formula; space group; case; method; remark; E(1-/0) - E_VBM [eV]
K₅Se₃; I4/m, tetragonal; potassium-site vacancy; ML-HSE06; further charges may be stable; 0.66
GeP₂; Pbam, orthorhombic; gold on the phosphorus site; ML-r2SCAN+rVV10 with HSE06 band edges; further charges may be stable; 1.19
AlN; P4₂/mnm, tetragonal; cobalt on the aluminum site; ML-r2SCAN with HSE06 band edges; further charges may be stable; 2.59
Bi₇Ta₃O₁₈; P1, triclinic; ruthenium on the tantalum site; ML-r2SCAN with HSE06 band edges; further charges may be stable; 1.26
BiSb₇Te₁₂; C2/m, monoclinic; nitrogen on the tellurium site; ML-HSE06; further charges may be stable; 0.00
B₆As; Pmna, orthorhombic; arsenic-site vacancy; ML-DD-RSH-CAM; further charges may be stable; 2.68
BaAgTeF; P4/nmm, tetragonal; nickel on the silver site; ML-DD-RSH-CAM; further charges may be stable; 2.65
K2SrAs4O12; I-4; Li on Sr's site; ML-HSE06; further charges may be stable; 1.02
C₁₁H₂₀N₂O₂; Pc, monoclinic; strontium on the hydrogen site; ML-DD-RSH-CAM; further charges may be stable; 6.97
Si₃P₄; P4̄3m, cubic; carbon on the phosphorus site; ML-r2SCAN with HSE06 band edges; further charges may be stable; 0.36
KSb; P2₁/c, monoclinic; yttrium on the antimony site; ML-r2SCAN+rVV10 with HSE06 band edges; further charges may be stable; 0.95
AcAlN₂; Pmmn, orthorhombic; aluminum-on-nitrogen antisite defect; ML-DD-RSH-CAM; further charges may be stable; 1.68
CsTeSe3; P21/c; N on Se's site; ML-HSE06; further charges may be stable; 0.24
Na6NBr3; Ibca; Br vacancy; ML-DD-RSH-CAM; further charges may be stable; 3.31
DyFe₃(BO₃)₄; R32, rhombohedral; europium on the dysprosium site; ML-r2SCAN with HSE06 band edges; "further charges may be stable; 4f levels left out"; 2.87
SrMgF₄; Cmc2₁, orthorhombic; lithium on the magnesium site; ML-r2SCAN with HSE06 band edges; further charges may be stable; 2.65
Zn₄V₂O₉; P2₁, monoclinic; lithium on the zinc site; ML-DD-RSH-CAM; further charges may be stable; 1.70
FeAsTe; P2₁2₁2, orthorhombic; iron-on-arsenic antisite defect; ML-r2SCAN with HSE06 band edges; further charges may be stable; 0.78
ZnSiAs₂; Ama2, orthorhombic; native silicon interstitial; ML-HSE06; further charges may be stable; 1.11
Ag₂TeO₃; P2₁/c, monoclinic; nitrogen on the oxygen site; ML-r2SCAN with HSE06 band edges; further charges may be stable; 1.16
In₆Se₇; P2₁/m, monoclinic; oxygen on the selenium site; ML-r2SCAN+rVV10 with HSE06 band edges; further charges may be stable; 0.49
In8Fe3Se6S14; P21; interstitial H; ML-r2SCAN+rVV10 with HSE06 band edges; further charges may be stable; 1.13
InGaO₃; Pnma, orthorhombic; carbon on the oxygen site; ML-r2SCAN with HSE06 band edges; further charges may be stable; 2.83
Cd₃BeTe₄; P4̄3m, cubic; lithium on the beryllium site; ML-r2SCAN+rVV10 with HSE06 band edges; further charges may be stable; 0.10